# Output of a DFT surrogate for real and hypothetical materials (not simulated directly)

Within ML-HSE06, CaY5Mg4P8ON21 in Cm is found to have a predicted energy gap of 4.14 eV.

Within ML-HSE06, rhombohedral SmMo(BO3)2 in R-3 (remark: 4f levels left out) is found to have a predicted energy gap of 3.98 eV.

Th2Pt2PbSn in P-4m2 was studied in ML-HSE06, where its predicted energy gap equals 0.64 eV.

Within ML-HSE06, monoclinic SrIn2SnCl6 in Cm is found to have a predicted energy gap of 3.35 eV.

monoclinic La11H13ClO3 in C2 was studied in ML-HSE06, where its predicted energy gap equals 0.00 eV.

Within ML-HSE06, hexagonal YAgO2 in P63/mmc is found to have a predicted energy gap of 3.84 eV.

La4CrOS6 in Cm was studied in ML-HSE06, where its predicted energy gap equals 1.99 eV.

Within ML-HSE06, monoclinic Ba3CaMg2V3F18 in P21/c is found to have a predicted energy gap of 3.86 eV.

orthorhombic NiTiTeO6 in Pmmm was studied in ML-HSE06, where its predicted energy gap equals 3.23 eV.

Within ML-HSE06, tetragonal Cs2SeI2Cl4 in I4/mmm is found to have a predicted energy gap of 2.19 eV.

monoclinic Ba3Sb4O in P21/c was studied in ML-HSE06, where its predicted energy gap equals 0.68 eV.

rhombohedral CrTa3(PO4)6 in R3 was studied in ML-HSE06, where its predicted energy gap equals 4.54 eV.

Within ML-HSE06, orthorhombic Y4In5Te13 in Pbam is found to have a predicted energy gap of 0.00 eV.

cubic BaSrHfSnSe6 in F-43m was studied in ML-PBE0, where its predicted energy gap equals 0.83 eV.

orthorhombic LiMgB13C in Ima2 was studied in ML-HSE06, where its predicted energy gap equals 2.63 eV.

Within ML-DD-r2SCANH with spin-orbit coupling, tetragonal Ac3ZnSnAsP4 in P-421m is found to have a predicted energy gap of 0.63 eV.

monoclinic Ba3Ge2S2 in P2/c was studied in ML-HSE06, where its predicted energy gap equals 0.67 eV.

Within ML-GW (G₀W₀@r2SCAN), rhombohedral Be2(NH3)Al4N4F4 in R3 is found to have a predicted energy gap of 6.48 eV.

monoclinic ZnCdCoTeS2 in P21 was studied in ML-GW (G₀W₀@r2SCAN), where its predicted energy gap equals 1.60 eV.

Within ML-HSE06, monoclinic HfO(OH)2 in P21/c is found to have a predicted energy gap of 6.26 eV.

orthorhombic Li2PdPt2S4 in Fmmm was studied in ML-HSE06, where its predicted energy gap equals 1.29 eV.

triclinic Al9Zn7Cu2N7O12 in P-1 was studied in ML-evGW0, where its predicted energy gap equals 2.49 eV.

Within ML-HSE06, triclinic AsPS4O16 in P-1 is found to have a predicted energy gap of 6.08 eV.

Within ML-HSE06, monoclinic Cd(BF4)F in C2/c is found to have a predicted energy gap of 7.03 eV.

orthorhombic BaAgCuSe2 in Cmme was studied in ML-HSE06, where its predicted energy gap equals 1.78 eV.

Within ML-HSE06, Sc6Bi17TiO36 in P1 is found to have a predicted energy gap of 1.65 eV.

Within ML-HSE06, Ba4SrTa2Te2PbO17 in P1 is found to have a predicted energy gap of 3.71 eV.

Within ML-HSE06, tetragonal Ba3SrO3 in P4/nmm is found to have a predicted energy gap of 0.00 eV.

Within ML-HSE06, monoclinic TaVO3F4 in Cc is found to have a predicted energy gap of 4.29 eV.

orthorhombic Li2AgCl3 in Pnma was studied in ML-HSE06, where its predicted energy gap equals 4.71 eV.

K2CdZrSe4 in P2/m was studied in ML-QSGW, where its predicted energy gap equals 1.87 eV.

trigonal Mg3Pd2Te7 in P-3m1 was studied in ML-HSE06, where its predicted energy gap equals 0.00 eV.